Rough figures, taken from calculations and perturbed at random.

For a system consisting of a Ga–As defect pair (GaSi–AsSi) in alpha-quartz SiO2, the approximate HSE06 metastable transition level ε(1-/2-) measured from the VBM is 5.05 eV.
The approximate r²SCAN functional places the impurity-vacancy binding energy (positive for attraction) for Ti migration by the vacancy mechanism in W (Im-3m, bcc, on W's site, paired with a vacancy of W) at 0.0 eV.
The approximate HSE06 functional places the association energy (neutral defects, > 0 is attractive) for an Y–Mg defect pair (YTi–MgTi) in anatase TiO2 (I41/amd, tetragonal) (remark: the host may rearrange around Mg_Ti–Y_Ti(0)) at 1.2 eV.
Approximate r²SCAN E_m in the (1 0 0) plane for C(i) migration in monoclinic ZrO2 (P21/c, monoclinic, q = -2): about 1.95 eV.
For the Cl interstitial at the interface between Ge and the Si(001) substrate (2D concentration of 1.69×10¹⁴ atoms per cm²) (remark: another sort of site lies lower), the energy of segregation from the silicon interior to the interface expected from approximate HSE06 is -0.04 eV.
The approximate HSE06 result for the metastable transition level ε(1-/2-) measured down from the CBM of a F–Sc defect pair (F(i)–Sc(Zr)) in monoclinic ZrO2 (P21/c, monoclinic) (remark: Sc_Zr–F_i can rearrange into a lower defect) is about 3.47 eV.
Approximate PBE0 predicts the transition level ε(1-/2-) measured from the VBM for an oxygen divacancy (VO–VO) in A-type La2O3 to be 5.2 eV.
Using approximate r²SCAN, we find that the E_m in the (0 0 1) plane for H migration by the interstitial mechanism in SnO (P4/nmm, tetragonal, charge +1) is 0.0 eV.
For the crystalline tungsten–a-Al2O3 interface, with 7 O/nm² at the interface (remark: a learned potential made the glass), the unrelaxed W_ad at the approximate r²SCAN level of theory is about 1.8 J/m².
Property: ΔE_seg (In0.5Ga0.5As bulk → interface); system: Bi incorporated on As or P sites at the In0.5Ga0.5As/InP(001) heterojunction interface (2D concentration of 1.43×10¹⁴ atoms per cm²); approximate r²SCAN value: about 0.08 eV.
With the approximate r²SCAN functional, the energy of segregation from the silicon interior to the interface for Pb_Ge or Pb_Si at the Ge/Si(110) interface (2D concentration of 1.59×10¹⁴ atoms per cm²) works out to -0.02 eV.
